Estimates, from a fitted model

Columns: ML-estimated volume per atom [Å³ per atom]; ML-estimated elastic modulus E [GPa]; ML-estimated bulk modulus [gigapascals]; ML-estimated thermal conductivity k [W/(m K)]; ML-estimated hardness [GPa]
KCl$_3$: 28 13.8 11.1 0.9 0.45
BeCd$_4$S$_5$: 22 60 68 3.2 1.9
Y$_{0.04}$Sc$_{0.96}$NiPt: 15.4 185 168 14 8
Sn3AlNi2: 18.2 131 103 45 5.3
YMn₀.₉₇Zn₀.₀₃O₃ (P6₃cm, no. 185): 12.5 184 165 4.2 13
KGePSe$_4$: 28 22.7 15.9 0.9 1.1
In$_2$C$_{15}$Br$_2$Cl$_8$O: 21 11.2 9.4 1.6 1.8
Sr$_3$Tl$_4$Au$_3$: 27 51 45.4 18 1.7
LiAlC$_{16}$Br$_{12}$O$_4$F$_{24}$: 17.5 9.9 8.0 1.3 1.6
Rb$_4$Ni$_5$Cl$_9$: 25 25.5 20.5 1.0 1.0
Sr$_2$YbDyS$_6$: 24 75 61 1.3 3.1
Li$_3$H$_4$SBrO$_6$: 11.3 36.2 30.9 1.2 1.0
KAgPbF$_6$: 16.4 31.1 36.2 1.0 1.2
TlAl$_3$O$_5$: 13.7 103 75 3.1 7.0
Mn$_9$Sb$_8$O$_{16}$F$_{10}$: 14.4 75 70 1.9 2.7
SnCl$_4$ (C2/c): 32 11.9 8.1 1.2 0.57